Predictions of a model fitted to DFT for possibly hypothetical materials (not calculations).

According to ML-r2SCAN+U, trigonal LaIn₉Te₉O₃₃ (space group P3̄m1) (remark: without LO-TO splitting) has a highest Γ-point phonon frequency of 781 1/cm.
According to ML-DFT (r2SCAN), tetragonal Ba₂Zn₂SbAsF₂ (space group P4mm) (remark: without LO-TO splitting) has a highest Γ-point phonon frequency of 255 1/cm.
At the ML-DFT (r2SCAN) level, orthorhombic BaRh₂In₂ (space group Fddd) (remark: without LO-TO splitting) shows a highest Γ-point phonon frequency of 222 1/cm.
At the ML-DFT (r2SCAN) level, trigonal CdSnIrO₆ (space group P312) (remark: without LO-TO splitting) shows a highest Γ-point phonon frequency of 695 1/cm.
At the ML-r2SCAN+U level, tetragonal NaCoO₂ (sodium cobalt oxide) (space group I4̄2d) (remark: without LO-TO splitting) shows a highest Γ-point phonon frequency of 675 1/cm.
According to ML-DFT (r2SCAN), PtSnO4 (space group P2/c) (remark: without LO-TO splitting) has a highest Γ-point phonon frequency of 741 1/cm.
At the ML-DFT (r2SCAN) level, orthorhombic Zn₂PtRu₃O₁₂ (space group Cmmm) (remark: without LO-TO splitting) shows a highest Γ-point phonon frequency of 745 1/cm.
At the ML-DFT (r2SCAN) level, orthorhombic BaTi₂O₅ (barium dititanate) (space group Cmmm) (remark: without LO-TO splitting) shows a highest Γ-point phonon frequency of 817 1/cm.
According to ML-DFT (r2SCAN), triclinic Gd₃Y₇V₂Se₃O₁₆ (space group P1̄) (remark: without LO-TO splitting) has a highest Γ-point phonon frequency of 700 1/cm.
At the ML-DFT (r2SCAN) level, orthorhombic Ba₂NbN₃ (space group Cmce) (remark: without LO-TO splitting) shows a highest Γ-point phonon frequency of 872 1/cm.
At the ML-r2SCAN+rVV10 level, orthorhombic ordered Mg₀.₅Cd₀.₅S (space group Pna2₁) (remark: without LO-TO splitting) shows a highest Γ-point phonon frequency of 355 1/cm.
According to ML-DFT (r2SCAN), monoclinic ScB₃O₆ (space group C2/m) (remark: without LO-TO splitting) has a highest Γ-point phonon frequency of 1476 1/cm.